ordered ZnSe0.25S0.75 (P-43m), substitutional chlorine on the sulfur site by ML-r2SCAN with HSE06 band edges (remark: further charges may be stable) => transition level below conduction band (0/-1) 0.01 eV
MgBeTe2 (Pnma) by ML-r2SCAN+rVV10 shifted to the HSE06 gap => direct absorption at 589 nm 0.0 per μm
Ga2Cu2NiIrZr2 (P-4m2) by ML-r²SCAN => sunlight absorbed by an opaque piece 49.2 %
I4mm BaSrTi2O6(110) [perovskite (100)] on P-1 Nb2Se9(001) by ML-r2SCAN+rVV10 => interface dipole -0.26 eV